Estimates for ideal, clean interfaces

ML-estimated r2SCAN+rVV10 run on Pm-3m TmAu(100) on Fd-3m Lu2Sn2O7(110) (remark: this method failed a lab check: work of separation) finished: work of separation W_sep = 3.4 J/m²
ML-estimated r2SCAN+rVV10 run on I4/m Hf5Te4(100) on P63/mmc V2GaC(0001) finished: work of separation W_sep = 2.1 J/m²
ML-estimated r2SCAN+rVV10 run on Pmmn Cu3Sn(021) on P6/mmm CoSn(10-10) finished: work of separation W_sep = 2.7 J/m²
ML-estimated r2SCAN+rVV10 run on P4/mbm Nb3B2(110) on Pm-3m LaCd(110) finished: work of separation W_sep = 3 J/m²
ML-estimated r2SCAN+rVV10 run on L12 ScRh3(111)/L12-ordered CuAu3(111) interface finished: work of separation W_sep = 3.6 J/m²
ML-estimated r2SCAN+rVV10 run on tetragonal NiSi3P4(102)/monoclinic ZrS3(001) interface finished: work of separation W_sep = 0.3 J/m²
ML-estimated r2SCAN+rVV10 run on orthorhombic Ni2Si(100)/cubic SrO(100) interface (remark: this method failed a lab check: work of separation) finished: work of separation W_sep = 1.7 J/m²
ML-estimated r2SCAN+rVV10 run on cubic TiC(100)/orthorhombic CaSc2O4(001) interface (remark: this method failed a lab check: work of separation) finished: work of separation W_sep = 1.6 J/m²
ML-estimated r2SCAN+rVV10 run on orthorhombic BaAg2(112)/cubic LaSe(100) interface finished: work of separation W_sep = 1 J/m²
ML-estimated r2SCAN+rVV10 run on tetragonal WSi2(001)/tetragonal HfSiS(001) interface finished: work of separation W_sep = 0.9 J/m²
ML-estimated r2SCAN+rVV10 run on face-centered cubic Au(100)/hexagonal TaSi2(0001) interface finished: work of separation W_sep = 2.9 J/m²
ML-estimated r2SCAN+rVV10 run on hexagonal YCu5(10-10)/orthorhombic Sr2Ge(001) interface (remark: this method failed a lab check: work of separation) finished: work of separation W_sep = 1.6 J/m²
ML-estimated r2SCAN+rVV10 run on rhombohedral CaPdF6(10-11)/tetragonal RbAlF4(001) interface finished: work of separation W_sep = 0.4 J/m²
ML-estimated r2SCAN+rVV10 run on cubic LaRu2(111)/monoclinic Y2MoO6(110) interface (remark: this method failed a lab check: work of separation) finished: work of separation W_sep = 1.9 J/m²
ML-estimated r2SCAN+rVV10 run on Im-3m Li(110) on P-3m1 La2O2S(01-11) (remark: this method failed a lab check: work of separation) finished: work of separation W_sep = 0.7 J/m²
ML-estimated r2SCAN+rVV10 run on A15 Nb3Au(111)/orthorhombic Cu2SnTe3(101) interface finished: work of separation W_sep = 2.6 J/m²